Estimates, from a fitted model

ML-estimated high-frequency dielectric constant
As$_{0.1}$Sb$_{0.9}$F$_{3}$ is 2.63
CdI is 5.9
N$_{3}$ClO$_{10}$ is 2.55
NaGaSe$_{2}$ is 5.4
KBi$_{4}$S$_{2}$IO$_{7}$ is 5.7
Sr$_{3}$P$_{2}$ is 7.3
BaCo4P12 (Im-3) is 18.8
Na3Ta3SiO11 is 3.62
Ca$_{3}$HoB$_{3}$O$_{9}$ is 2.98
RbFe(WO$_{4}$)$_{2}$ is 3.50
Na$_{3}$AuBr$_{6}$ is 3.89
PdBr4 (Pbca) is 7.0
Fe0.644Ni0.276O is 5.4
LiIZrO5 is 3.79
CeBiTeSe$_{2}$ is 15.7
Y$_{3}$Ga$_{3}$Sn$_{5}$Bi$_{4}$Se$_{20}$ is 11.1
Ca$_{0.4}$Mg$_{0.6}$F$_{2}$ is 1.90
Ti$_{3}$N$_{4}$ is 13.0
HgEr$_{2}$S$_{4}$ is 5.9
K$_{3}$RbSm$_{3}$F$_{13}$ is 2.12
OsBr$_{4}$ (Cmmm) is 6.1
K$_{3}$Ni$_{2}$I$_{4}$Br$_{3}$ is 3.94
Ba$_{3}$IrSe$_{2}$S$_{3}$ is 6.5
PtS0.6Se1.4 is 16.8